- Ag2GeTe2S (Cmc21), Cu(i) center: an ML model of the study of a defect (r²SCAN+rVV10, against HSE06's band edges) (remark: further charges may be stable) defect formation energy E_f (E_F at midgap, most favorable chemical potentials) 0.8 eV
- Mg4MnS5 (C2/m), V(S) center, optimal growth conditions for forming the defect: ML-r²SCAN with HSE06 band edges (remark: further charges may be stable) midgap formation energy 1.7 eV
- Ag3NbSe4 (P-43m), V(Ag) center, optimal growth conditions for forming the defect: ML-r²SCAN+rVV10 with HSE06 band edges (remark: further charges may be stable) midgap formation energy 0.1 eV
- YScO3 (Pnma), Nb on Sc's site, in the growth that favours it most: ML-r²SCAN with HSE06 band edges (remark: further charges may be stable) midgap formation energy -0.5 eV
- Mg3ZnO4 (P4/mmm), Cr(Mg) center: an ML model of the study of a defect (r²SCAN, against HSE06's band edges) (remark: further charges may be stable) defect formation energy E_f (E_F at midgap, most favorable chemical potentials) 0.1 eV
- AgZnF3 (P63/mmc), F(i) center, optimal growth conditions for forming the defect: ML-r²SCAN with HSE06 band edges (remark: further charges may be stable) midgap formation energy 0.7 eV
- ScInTe3 (Cmc21), Mn on In's site, in the growth that favours it most: ML-r²SCAN+rVV10 with HSE06 band edges (remark: further charges may be stable) midgap formation energy 0.1 eV
- Sn4PdTi3O12 (I4mm), V(Pd) center, optimal growth conditions for forming the defect: ML-r²SCAN with HSE06 band edges (remark: further charges may be stable) midgap formation energy 0.4 eV
- Mg3As2S8 (P-3m1), S(i) center, optimal growth conditions for forming the defect: ML-r²SCAN+rVV10 with HSE06 band edges (remark: further charges may be stable) midgap formation energy 1.1 eV
- MgZnSe2 (P-4m2), Li(Zn) center, optimal growth conditions for forming the defect: ML-r²SCAN+rVV10 with HSE06 band edges (remark: further charges may be stable) midgap formation energy 0.1 eV
- AcBO3 (P21/m), Be on B's site, in the growth that favours it most: ML-r²SCAN with HSE06 band edges (remark: further charges may be stable) midgap formation energy -0.1 eV
- tin monoselenide (Pnma), As(Se) center: an ML model of the study of a defect (r²SCAN+rVV10, against HSE06's band edges) (remark: further charges may be stable) defect formation energy E_f (E_F at midgap, most favorable chemical potentials) 0.4 eV
- Sr3In4O9 (R32), Sr(In) center, optimal growth conditions for forming the defect: ML-r²SCAN with HSE06 band edges (remark: further charges may be stable) midgap formation energy 1.3 eV
- Cs2Mg3Te4 (Ibam), Li on Mg's site: an ML model of the study of a defect (r²SCAN+rVV10, against HSE06's band edges, with one trapped carrier's self-interaction removed) (remark: further charges may be stable) defect formation energy E_f (E_F at midgap, most favorable chemical potentials) -0.2 eV
- barium orthogermanate (Fddd), V(Ba) center, optimal growth conditions for forming the defect: ML-r²SCAN with HSE06 band edges (remark: further charges may be stable) midgap formation energy 1.0 eV
- PbSnP4N8 (Pc), Ge(P) center: an ML model of the study of a defect (r²SCAN+rVV10, against HSE06's band edges, with one trapped carrier's self-interaction removed) (remark: further charges may be stable) defect formation energy E_f (E_F at midgap, most favorable chemical potentials) 1.0 eV
- Cu2InGaS4 (I-42m), Se(S) center, optimal growth conditions for forming the defect: ML-r²SCAN with HSE06 band edges (remark: further charges may be stable) midgap formation energy 0.0 eV
- caesium cadmium chloride (Pnma), Cd(Cs) center, optimal growth conditions for forming the defect: ML-r²SCAN+rVV10 with HSE06 band edges (remark: further charges may be stable) midgap formation energy 0.6 eV
- ScSbSe3 (P21/m), Cu on Sc's site, in the growth that favours it most: ML-r²SCAN+rVV10 with HSE06 band edges (remark: further charges may be stable) midgap formation energy -0.1 eV
- Sr2DyNbO6 (P21/c), Ti on Nb's site, in the growth that favours it most: ML-r²SCAN with HSE06 band edges (remark: further charges may be stable) midgap formation energy -0.3 eV
- zinc metatitanate (R-3), Li(Zn) center, optimal growth conditions for forming the defect: ML-r²SCAN with HSE06 band edges (remark: further charges may be stable) midgap formation energy 0.2 eV
- BaLa2S4 (Pnma), Ba vacancy, in the growth that favours it most: ML-r²SCAN with HSE06 band edges (remark: further charges may be stable) midgap formation energy 1.1 eV
- uzonite (tetraarsenic pentasulfide), Si(As) center: an ML model of the study of a defect (r²SCAN+rVV10, against HSE06's band edges) (remark: further charges may be stable) defect formation energy E_f (E_F at midgap, most favorable chemical potentials) 1.8 eV
- Cd3BeTe4 (Pmn21), B(i) center: an ML model of the study of a defect (r²SCAN+rVV10, against HSE06's band edges) (remark: further charges may be stable) defect formation energy E_f (E_F at midgap, most favorable chemical potentials) 3.9 eV
- Bi2GeO5 (Cmc21), V(O) center, optimal growth conditions for forming the defect: ML-r²SCAN with HSE06 band edges (remark: further charges may be stable) midgap formation energy 0.2 eV
- dibarium silicide (Pnma), Ba(i) center, optimal growth conditions for forming the defect: ML-r²SCAN with HSE06 band edges (remark: further charges may be stable) midgap formation energy 1.5 eV
- CuVO3 (R-3), In(V) center: an ML model of the study of a defect (r²SCAN, against HSE06's band edges) (remark: further charges may be stable) defect formation energy E_f (E_F at midgap, most favorable chemical potentials) 2.3 eV
- PTO (I4/m), In(Ti) center: an ML model of the study of a defect (r²SCAN, against HSE06's band edges) (remark: further charges may be stable) defect formation energy E_f (E_F at midgap, most favorable chemical potentials) 0.5 eV
- CuBe2GaS4 (I-4), Cu on Be's site, in the growth that favours it most: ML-r²SCAN with HSE06 band edges (remark: further charges may be stable) midgap formation energy -0.3 eV
- Ge(SeO3)2 (P21/c), Na on Ge's site, in the growth that favours it most: ML-r²SCAN with HSE06 band edges (remark: further charges may be stable) midgap formation energy 2.7 eV
- ZnAlPSe (R3m), Si(Al) center, optimal growth conditions for forming the defect: ML-r²SCAN with HSE06 band edges (remark: further charges may be stable) midgap formation energy 0.3 eV
- ScBeAlSe4 (Imma), Be(Al) center, optimal growth conditions for forming the defect: ML-r²SCAN+rVV10 with HSE06 band edges (remark: further charges may be stable) midgap formation energy 0.8 eV